Estimates, from a fitted model

# ML-estimated thermal conductivity [W/(cm K)]; ML-estimated Debye temperature [K]; ML-estimated elastic modulus [gigapascals]; ML-estimated bulk modulus [GPa]; ML-estimated melting point T_m [K]
Y2.92La0.08Si6N11, 0.082, 699, 260, 162, 2096
CaFPbYSe3, 0.0106, 233, 72, 53, 1462
La4As5Se2, 0.0199, 257, 90, 69, 1771
LaCo4Sn3P9, 0.053, 458, 210, 127, 1399
TiS1.7Se0.3, 0.0339, 308, 67, 46.5, 1392
Mg6Ge2Te4SeS5, 0.0124, 236, 46, 39.9, 1216
BaSnIn2S6, 0.0084, 229, 51, 37.5, 1213
Sn2H3, 0.0501, 208, 29, 15.1, 380
BaNiSb, 0.117, 204, 61, 54, 1335
Cu0.99Bi0.01O, 0.064, 336, 90, 115, 1405
K3DyP2O8, 0.0166, 397, 73, 55, 1592
NaGaF4 [Pnma], 0.0339, 380, 63, 50, 940
Rb3BiSe4, 0.0061, 130, 18, 15.5, 875
Sr1.6La0.001Cl1.4, 0.168, 212, 34, 28.7, 1174
S2Ag2SiTe, 0.00269, 188, 40, 50, 945
Sc2Te2S, 0.0200, 261, 71, 46.7, 1642